Machine-learning estimates, not calculations

| compound | space group | case | functional | remark | result |
|---|---|---|---|---|---|
| alpha-Al2O3 | - | Si_O–Ti_Al center | estimated hybrid DFT (HSE06) | shallow levels aren't counted | (+7/+5) CTL above the VBM 1.08 eV |
| HfZrO4 | Pc | Ti on Zr's site next to interstitial Fe, an ordered alloy | ML-predicted hybrid DFT (HSE06) | shallow levels aren't counted | (+2/+1) CTL above the VBM 2.7 eV |
| monoclinic Ga2O3 | - | V_O–Ga_i center | ML-hybrid DFT (HSE06) | shallow levels aren't counted | (+5/+3) CTL above the VBM 1.47 eV |
| InGaZnO4 | P2/m | Cd_In–H_i center, alloy in an ordered configuration | ML-predicted hybrid DFT (HSE06) | shallow levels aren't counted | (+1/0) CTL above the VBM 0.17 eV |
| HfSiO4 | I41/amd | Si on Hf's site next to interstitial F | ML-hybrid DFT (HSE06) | shallow levels aren't counted | (+1/0) CTL above the VBM 1.27 eV |
| 3C-SiC | - | F_C–Ga_C center | estimated hybrid DFT (HSE06) | shallow levels aren't counted | (+1/0) CTL above the VBM 1.34 eV |
| MgO | Fm-3m | Li_Mg–Co_i center | ML-estimated hybrid DFT (HSE06) | shallow levels aren't counted | (0/-1) CTL above the VBM 5.9 eV |
| wurtzite GaN | P63mc | Ni on Ga's site next to Se on N's site | surrogate hybrid DFT (HSE06) | shallow levels aren't counted | (+1/0) CTL above the VBM 0.51 eV |
| wurtzite AlN | P63mc | In_Al–La_Al center | ML-hybrid DFT (HSE06) | shallow levels aren't counted | (+1/0) CTL above the VBM 0.55 eV |
| monoclinic HfO2 | - | Mo_Hf–Ta_Hf center | ML-estimated hybrid DFT (HSE06) | shallow levels aren't counted | (+2/+1) CTL above the VBM 3.03 eV |
| Si2N2O | Cmc21 | B_Si–Co_i center | estimated hybrid DFT (HSE06) | shallow levels aren't counted | (0/-1) CTL above the VBM 5.82 eV |
| C | Fd-3m | Te_C–Co_i center | ML-estimated hybrid DFT (HSE06) | shallow levels aren't counted | (+3/+1) CTL above the VBM 1.4 eV |
| tetragonal SnO | - | Mo_Sn–H_i center | estimated hybrid DFT (HSE06) | shallow levels aren't counted | (+2/+1) CTL above the VBM 0.13 eV |
| diamond cubic Si | Fd-3m | Al_Si–O_Si center | ML-predicted hybrid DFT (HSE06) | shallow levels aren't counted | (+1/0) CTL above the VBM 0.61 eV |
| rutile GeO2 | - | Cu_i–N_i center | ML-hybrid DFT (HSE06) | shallow levels aren't counted | (+1/0) CTL above the VBM 2.32 eV |
| bixbyite In2O3 | - | Mn_In–Sc_In center | surrogate hybrid DFT (HSE06) | shallow levels aren't counted | (+2/+1) CTL above the VBM 0.53 eV |
| cuprite Cu2O | - | V_O–Fe_i center | ML-hybrid DFT (HSE06) | shallow levels aren't counted | (+1/0) CTL above the VBM 1.59 eV |
| hexagonal La2O3 | P-3m1 | Ag on La's site next to Zr on La's site | ML-hybrid DFT (HSE06) | shallow levels aren't counted | (0/-1) CTL above the VBM 1.17 eV |
| fluorite CeO2 | - | C_Ce–Ca_Ce center | estimated hybrid DFT (HSE06) | shallow levels aren't counted | (-1/-2) CTL above the VBM 1.28 eV |
| monoclinic ZrO2 | P21/c | Ga on Zr's site next to interstitial Co | ML-predicted hybrid DFT (HSE06) | shallow levels aren't counted | (+1/0) CTL above the VBM 2.99 eV |
| bixbyite Y2O3 | - | Be_Y–Ta_Y center | surrogate hybrid DFT (HSE06) | shallow levels aren't counted | (0/-1) CTL above the VBM 5.02 eV |
| tetragonal rutile SnO2 | - | B_Sn–S_O center | surrogate hybrid DFT (HSE06) | shallow levels aren't counted | (+5/+3) CTL above the VBM 1.1 eV |
| 2H-WSe2 | - | Ga_W–Mo_W center | ML-predicted hybrid DFT (HSE06) | shallow levels aren't counted | (0/-1) CTL above the VBM 0.25 eV |
| diamond-cubic Ge | Fd-3m | Ga_Ge–C_i center | ML-hybrid DFT (HSE06) | shallow levels aren't counted | (+1/0) CTL above the VBM 0.1 eV |